Q: What does ML-r2SCAN+rVV10 give for I4/mmm WSi2(001) on Cccm SrGa2Te4(010) (remark: this method failed a lab check)?
A: The work per unit area to separate the interface into two free surfaces is 0.66 J/m^2.

Task: estimate the ML-r2SCAN+rVV10 result for K2Rb4Y3Bi3Se12 in P1.
Answer: effective hole mass 1.22 m0

Task: estimate the ML-r2SCAN+rVV10 result for Ba3PtO4 in P4/mbm.
Answer: estimated energy band gap 1.52 eV

Q: What does ML-r2SCAN+rVV10 with HSE06 band edges give for WSSe monolayer (S side down) supported on ruthenium(0001) (remark: this method failed a lab check)?
A: The electron barrier height is 0.66 eV.

Q: What does ML-DFT-r2SCAN give for the (100) surface of YRuGe3 in Pm-3n?
A: The surface energy σ is 1.09 J/m^2.

Q: What does ML-HSE06 + spin-orbit coupling give for the InAs0.9375P0.0625–AlAs0.25Sb0.75 heterointerface grown on In0.75Ga0.25Sb(110) (remark: this method failed a lab check)?
A: The valence band offset Ev(first layer) − Ev(second layer) is -0.07 eV.

Task: estimate the ML-r2SCAN with HSE06's shift result for a-As57Si8Te35 (remark: a learned potential made the glass; this method failed a lab check).
Answer: estimated Tauc-plot optical bandgap 0.77 eV

Q: What does ML-HSE06 + spin-orbit coupling give for the In0.625Al0.25Ga0.125As–GaAs0.4375Sb0.5625 heterointerface grown on InP(001) (remark: this method failed a lab check)?
A: The valence band offset Ev(first layer) − Ev(second layer) is -0.55 eV.

Task: estimate the ML-r2SCAN+D3 result for a-Ge31Si11Te58 (remark: a learned potential made the glass).
Answer: estimated band gap Eg excluding band-tail states 1.03 eV

Task: estimate the ML-DFT-r2SCAN result for the (021) surface of K3BiAs2Ru in C2.
Answer: surface energy σ 0.24 J/m^2

Task: estimate the ML-DFT-r2SCAN result for a-Al0.91Sc0.09OxNy (N/(N+O) = 0.32) (remark: a learned potential made the glass).
Answer: estimated band gap including tail states 3.06 eV

Q: What does ML-HSE06 + spin-orbit coupling give for the zinc sulfide–ZnS0.25Se0.75 heterointerface grown on Si0.03125Ge0.84375Sn0.125(001) (remark: this method failed a lab check)?
A: The valence band offset Ev(first layer) − Ev(second layer) is -0.34 eV.

Task: estimate the ML-DFT-r2SCAN result for Sn at infinite dilution in body-centered tetragonal In.
Answer: solution energy relative to the elemental solute 0.41 eV

Q: What does ML-DFT-r2SCAN give for Pd2CS in I41/amd?
A: The bulk modulus K is 125 GPa.

Q: What does ML-DFT-r2SCAN give for the Ir(H) alloy at 800 K?
A: The free energy of grain boundary segregation is -0.54 eV.

Q: What does ML-r2SCAN+rVV10 give for Cs3K9Re8Pt4Cl40 in Cmm2?
A: The E_f is -1.43 eV per atom.